Within ML-r²SCAN, the rubidium sodium calcium chloride RbNa3Ca2Cl8 in I-4, #82 (remark: without LO-TO splitting) is found to have an ω_max(Γ) of 260 cm^-1.
Within ML-r²SCAN+rVV10, Si3Ge3Sb4Te6S6 in Pc, #7 (remark: without LO-TO splitting) is found to have an ω_max(Γ) of 555 cm^-1.
Within ML-r²SCAN, the cesium francium fluoride CsFrF2 in F-43m, #216 (remark: without LO-TO splitting) is found to have an ω_max(Γ) of 199 cm^-1.
Within ML-r²SCAN+rVV10, the strontium lanthanum copper selenide SrLaCuSe3 in Pnma, #62 (remark: without LO-TO splitting) is found to have an ω_max(Γ) of 199 cm^-1.
LaZn3Si3N7 in P63/mmc was studied in ML-r²SCAN (remark: without LO-TO splitting), where its ω_max(Γ) equals 993 cm^-1.
Within ML-r²SCAN+U, MnCa2SbO6 in P-1, #2 (remark: without LO-TO splitting) is found to have an ω_max(Γ) of 739 cm^-1.
Within ML-r²SCAN+rVV10, KGaTe2 in Fdd2 (remark: without LO-TO splitting) is found to have an ω_max(Γ) of 228 cm^-1.
Sn4O3F5 in Cmcm, #63 was studied in ML-r²SCAN+U (remark: without LO-TO splitting), where its ω_max(Γ) equals 663 cm^-1.
MgPt2 intermetallic in I4_1/amd, #141 was studied in ML-r²SCAN (remark: without LO-TO splitting), where its ω_max(Γ) equals 270 cm^-1.
Within ML-r²SCAN, SmLaSiO5 in P2_1/c, #14 (remark: without LO-TO splitting) is found to have an ω_max(Γ) of 971 cm^-1.
LaNiHg6Sb6O24 in P1 was studied in ML-r²SCAN (remark: without LO-TO splitting), where its ω_max(Γ) equals 743 cm^-1.
Within ML-r²SCAN, Ba3CaRhO6 in R-3c (remark: without LO-TO splitting) is found to have an ω_max(Γ) of 557 cm^-1.
Within ML-r²SCAN+U, LiFe3S2O14H6 in R-3m, #166 (remark: without LO-TO splitting) is found to have an ω_max(Γ) of 3705 cm^-1.
the bismuth copper oxide BiCuO3 in R3, #146 was studied in ML-r²SCAN+U (remark: without LO-TO splitting), where its ω_max(Γ) equals 552 cm^-1.
Within ML-r²SCAN0, Rb2GeBr2F4 in I4/mmm (remark: without LO-TO splitting) is found to have an ω_max(Γ) of 601 cm^-1.
the beryllium mercury lead selenide BeHg3PbSe5 in I4/m, #87 was studied in ML-r²SCAN (remark: without LO-TO splitting), where its ω_max(Γ) equals 476 cm^-1.
LiWP2O7 in C2 was studied in ML-r²SCAN+U (remark: without LO-TO splitting), where its ω_max(Γ) equals 1190 cm^-1.
Within ML-r²SCAN, the zinc indium aluminum oxide ZnInAlO4 in R3m, #160 (remark: without LO-TO splitting) is found to have an ω_max(Γ) of 711 cm^-1.
ZrNb2CdSi2Se4 in Cm was studied in ML-HSE (remark: without LO-TO splitting), where its ω_max(Γ) equals 426 cm^-1.
MgBe4(CN2)5 in P42/mmc was studied in ML-r²SCANh (remark: without LO-TO splitting), where its ω_max(Γ) equals 2297 cm^-1.
Within ML-PBEsol+U, TiTeO4 in C2/m (remark: without LO-TO splitting) is found to have an ω_max(Γ) of 814 cm^-1.
Within ML-r²SCANh, the strontium tin oxide Sr3Sn2O7 in I4/mmm, #139 (remark: without LO-TO splitting) is found to have an ω_max(Γ) of 749 cm^-1.
AgTi4P6O24 in P-1, #2 was studied in ML-r²SCAN (remark: without LO-TO splitting), where its ω_max(Γ) equals 1204 cm^-1.
Within ML-r²SCAN+U, MoVTa6SO13 in P2_1, #4 (remark: without LO-TO splitting) is found to have an ω_max(Γ) of 775 cm^-1.